- Na3Li5Cl8 (R-3m, rhombohedral): ML-r2SCANh (remark: without LO-TO splitting) highest Γ-point phonon frequency 333 1/cm
- NaCdBiS3 (C2/c, monoclinic): ML-DFT (r2SCAN) (remark: without LO-TO splitting) highest Γ-point phonon frequency 281 1/cm
- Na2Ni2Mo3O12 (P212121, orthorhombic): ML-PBEsol+U (remark: without LO-TO splitting) highest Γ-point phonon frequency 962 1/cm
- NbCuO2 (C2/m, monoclinic): ML-DFT (r2SCAN) (remark: without LO-TO splitting) highest Γ-point phonon frequency 736 1/cm